Neural-network predictions for materials that may not exist (not calculations)

Q: What does ML-r2SCAN+rVV10 give for CsKLi2Zn3S5 (I-42m)?
A: The predicted band gap is 2.77 eV.

Task: estimate the ML-r²SCAN result for Al2Cd2BTe6 (Pbca) (temperature: 300).
Answer: mean lattice thermal conductivity with one isotope of each element at 300 K by the Boltzmann equation in r2SCAN 1.08 W/(m K)

Q: What does ML-RPBE give for the (211) face of VAl₂₈ (I4̄3m, No. 217)?
A: The adsorption energy of C by RPBE is 2.08 eV.

Q: What does ML-r²SCAN give for La4Au2In5 (P2/m)?
A: The bulk modulus is 57 GPa.

Q: What does ML-r2SCAN+U give for FeScTaO₅ (Cc, No. 9) (remark: without LO-TO splitting)?
A: The highest zone-center phonon is 815 cm⁻¹.

Q: What does ML-r²SCAN give for NbTl₂In₂SbF₂₂ (Pc, No. 7)?
A: The predicted band gap is 3.13 eV.

Task: estimate the ML-r²SCAN result for MnFeRe₈Ru₆ (P1, No. 1).
Answer: bulk modulus 321 GPa

Q: What does ML-r²SCAN give for AcYZn₂O₇ (P1, No. 1) (remark: without LO-TO splitting)?
A: The highest zone-center phonon is 950 cm⁻¹.

Q: What does ML-r2SCAN with HSE06 band edges give for the point defect Pb_Bi in ScNiBi (F4̄3m, No. 216) (remark: further charges may be stable)?
A: The transition level above valence band (+1/0) is 0.01 eV.

Q: What does ML-r²SCAN give for La₂PdCuAl₄ (Amm2, No. 38)?
A: The formation energy is -0.62 eV per atom.

Task: estimate the ML-r²SCAN result for Ti3Si2 (P4/mbm).
Answer: mean linear thermal expansion at 300 K 7.6 ppm/K

Task: estimate the ML-HSE result for interstitial H in Li4TaNb3O12 (R3) (remark: further charges may be stable).
Answer: transition level above valence band (+1/0) 4.36 eV

Task: estimate the ML model of a dielectric-dependent hybrid with spin–orbit coupling result for K₀.₅Na₀.₅TaO₃/CaHfO₃ on La₀.₅Bi₀.₅In₀.₅Y₀.₅O₃(001) (remark: this method failed a lab check).
Answer: hole barrier from the first layer into the second 0.42 eV

Q: What does ML-HSE give for the (100) face of dittmarite-type KMgPO₄·H₂O (from the bulk band edges)?
A: The ionization energy is 7.48 eV.

Task: estimate the ML-r2SCAN+rVV10 with HSE06 band edges result for the point defect Cl_Se in ordered Mg₂Mn₃PtSe₄.₅S₁.₅ (Pmn2₁, No. 31) (in the growth that favours it most) (remark: further charges may be stable).
Answer: formation energy with Fermi level in mid gap 0.89 eV

Q: What does ML-r2SCAN+rVV10 give for amorphous Ta72Se28 oxide (remark: a learned potential made the glass)?
A: The density is 6.57 g/cm³.

Q: What does ML-r2SCAN+U give for NiGe₂CrO₆ (P1, No. 1)?
A: The formation energy is -1.81 eV per atom.

Task: estimate the ML-r2SCAN+rVV10 result for Sc₂Po₂P₄SeO₁₃ (P1̄, No. 2).
Answer: electron effective mass 3.3 electron masses

Q: What does ML-r2SCAN+rVV10 with HSE06 band edges give for TiAl(101) on Nb2O5(110) (B-type pentoxide structure)?
A: The electron barrier is 0.30 eV.

Task: estimate the ML-r2SCAN+rVV10 with HSE06 band edges result for orthorhombic Bi₂MoO₆(100) grown on hexagonal CuScO₂(112̄2), coincidence cell 2.
Answer: valence offset (film less substrate) -1.75 eV

Task: estimate the ML-r²SCAN result for Sn₄SF₆ (Cmc2₁, No. 36).
Answer: bulk modulus 16.7 GPa

Q: What does ML-r2SCAN+rVV10 give for KLaTiO4 (P21/m)?
A: The predicted band gap is 4.66 eV.

Task: estimate the ML-r2SCAN with HSE06 band edges result for the point defect Sr_K in K₂Ag₄S₃ (C2/m, No. 12) (remark: further charges may be stable).
Answer: transition level above valence band (+1/0) 0.80 eV

Task: estimate the ML-r2SCAN+rVV10 result for the La(111)–WO₃(001) interface (remark: this method failed a lab check).
Answer: work of separation 3.48 J/m²